None of the values below was calculated or measured; each is a machine-learned estimate of what the named method would yield. Some random noise has been added.

ML-predicted HSE06 puts the neutral complex binding energy for an extra Cl atom between lattice sites immediately neighbouring an extra Cr atom between lattice sites in bulk 2H-WSe2 at 1.6 eV.
Here the interfacial dopant segregation energy for the GdSi/Ge(001) heterointerface hosting Mn at an interstitial site (remark: an idealized interface) is given by ML-predicted r2SCAN as -3.9 eV.
The short answer is that the ML-predicted r2SCAN segregation energy (energy change on moving the dopant from inside the semiconductor to its most stable interface site) for Bi on the Si sublattice at the interface between YRh2 and Si(001) (remark: an idealized interface) is -0.8 eV.
For the In(101)-on-HfC(110) (rock salt structure) interface carrying Al impurities at 1.3e15 cm⁻² (remark: not checked against measurements), the ML-predicted r2SCAN relaxed separation energy per unit area is 1.26 J/m2.
Next is the Fe interstitial in the first coordination shell of an empty Mg lattice site in MgO, where ML-predicted HSE06 puts the neutral binding energy (referenced to the two isolated neutral defects, positive if pairing is favoured) at 10.2 eV.
Result for a single Sn atom replacing Si at the junction of Tm and SiGe(110) (remark: an idealized interface), ML-predicted r2SCAN level, segregation energy (best interface site versus semiconductor bulk, negative values favour pile-up): -0.1 eV.
Note on the Ni interstitial at the interface of Si(110) with an overlayer of TiAl2 (remark: an idealized interface): interface segregation energy (lowest-energy interface site minus semiconductor bulk site) with ML-predicted r2SCAN is -1.5 eV.
The ML-predicted r2SCAN+rVV10 value of the film-substrate work of separation (including relaxation, with the impurity remaining on the surface where it is more stable) for Au(001) on Al-ended 211 MAX-type Nb2AlC(0001) with 12.0 atoms of H per square nanometre between them (remark: this method has passed no lab check, and failed one on pairs that react) is 1.60 J/m².
ML-predicted HSE06 | the Ru_i defect adjacent to S occupying one Ge site in germanium (remark: all defects neutral) | pair binding energy | about 2.0 eV
The value we adopt for the ML-predicted r2SCAN interfacial work of separation of Pd(111) on RuO2(100) (rutile structure) with C at 1 monolayer coverage trapped beneath the film (remark: not checked against measurements) is 1.6 J/m2.
Next is Co at an interstitial site and the Na interstitial on neighbouring sites in zinc-blende InP, where ML-predicted HSE06 puts the neutral-state binding energy at 0.67 eV.
Note that the ML-predicted r2SCAN segregation energy for interstitial Fe at the interface between Hf5Si3 (Mn5Si3 type) and Ge(110) (remark: an idealized interface) is about -2.9 eV.
For reference, the ML-predicted r2SCAN segregation energy for the Mo_i defect at the Si(001) face beneath a layer of V2H (remark: an idealized interface) is -2.7 eV.
Our ML-predicted HSE06 estimate of the binding energy (separated minus paired, all defects neutral) for Be occupying one Si site with an extra B atom between lattice sites as its nearest neighbour in SiGe, ordered as zinc blende (the real alloy is random) is 2.0 eV.
Based on ML-predicted HSE06, the association energy (energy released on pairing, with all species neutral) for S at an interstitial site and a single Mo interstitial side by side in germanium is estimated at 1.0 eV.
Method: ML-predicted HSE06; property: binding energy (neutral pair relative to its separate neutral parts, positive if bound); structure: a single Na atom replacing Si with Ag substituting for Si as its nearest neighbour in Si; value: 1.8 eV.
